Estimates for ideal, clean interfaces

tetragonal NbAs(001) on top of orthorhombic TaNi3(010) | ML-estimated r2SCAN+rVV10 | work of separation 4.78 J m⁻²
Cmcm TaB(001) on I4/mmm Sr4As2O(001) | ML-estimated r2SCAN+rVV10 (remark: this method failed a lab check: work of separation) | work of separation 1.21 J m⁻²
cubic CaF2(110) on top of cubic K2S(110) | ML-estimated r2SCAN+rVV10 | work of separation 0.79 J m⁻²
cubic Au(100) on top of trigonal SrZn2P2(10-11) | ML-estimated r2SCAN+rVV10 (remark: this method failed a lab check: work of separation) | work of separation 1.25 J m⁻²
Fm-3m NiSi2(110) on P213 PtAl(110) | ML-estimated r2SCAN+rVV10 | work of separation 3.12 J m⁻²
cubic HfW2(110) on top of hexagonal Ti2GaC(10-10) | ML-estimated r2SCAN+rVV10 | work of separation 3.81 J m⁻²
P63/mmc Re(0001) on F-43m GaAs(110) | ML-estimated r2SCAN+rVV10 (remark: this method failed a lab check: work of separation) | work of separation 2.61 J m⁻²
tetragonal ZnGa2Se4(100) on top of cubic MgIn2S4(100) | ML-estimated r2SCAN+rVV10 | work of separation 0.39 J m⁻²
Cmcm HfSi2(001) on P6/mmm SrAg5(10-10) | ML-estimated r2SCAN+rVV10 | work of separation 1.85 J m⁻²
orthorhombic Cr3C2(001) on top of hexagonal GaN(11-20) | ML-estimated r2SCAN+rVV10 (remark: this method failed a lab check: work of separation) | work of separation 2.94 J m⁻²
F-43m ScAuSn(110) on I4/mmm Na2HgO2(110) | ML-estimated r2SCAN+rVV10 | work of separation 1.65 J m⁻²
Pna21 CdP2(100) on Pbca ZnAs(100) | ML-estimated r2SCAN+rVV10 | work of separation 0.77 J m⁻²
P6/mmm TiB2(10-12) on F-43m AlSb(100) | ML-estimated r2SCAN+rVV10 (remark: this method failed a lab check: work of separation) | work of separation 2.61 J m⁻²
cubic ErAs(100) on top of cubic GeTe(100) | ML-estimated r2SCAN+rVV10 (remark: this method failed a lab check: work of separation) | work of separation 1.04 J m⁻²
Im-3m Fe(100) on F-43m CdS(110) | ML-estimated r2SCAN+rVV10 (remark: this method failed a lab check: work of separation) | work of separation 1.51 J m⁻²
cubic Cr(110) on top of cubic HfB12(110) | ML-estimated r2SCAN+rVV10 | work of separation 5.33 J m⁻²
hexagonal Hf(0001) on top of hexagonal AuSn(0001) | ML-estimated r2SCAN+rVV10 | work of separation 3.36 J m⁻²
hexagonal Ti(0001) on top of rhombohedral RbPrSe2(0001) | ML-estimated r2SCAN+rVV10 (remark: this method failed a lab check: work of separation) | work of separation 0.45 J m⁻²
cubic LiBr(110) on top of tetragonal PbTiO3(100) | ML-estimated r2SCAN+rVV10 | work of separation 0.68 J m⁻²
orthorhombic TaB(001) on top of TiSi2(010) (Cmcm) | ML-estimated r2SCAN+rVV10 | work of separation 4.12 J m⁻²
monoclinic Ag2SiS3(10-1) on top of cubic ThO2(111) | ML-estimated r2SCAN+rVV10 | work of separation 0.48 J m⁻²
hexagonal Er(10-11) on top of cubic Al(110) | ML-estimated r2SCAN+rVV10 | work of separation 2.64 J m⁻²
cubic Fe(110) on top of 6H SiC(0001)A | ML-estimated r2SCAN+rVV10 (remark: this method failed a lab check: work of separation) | work of separation 3.05 J m⁻²
monoclinic SrBi2O4(100) on top of tetragonal AgInSe2(110) | ML-estimated r2SCAN+rVV10 | work of separation 0.45 J m⁻²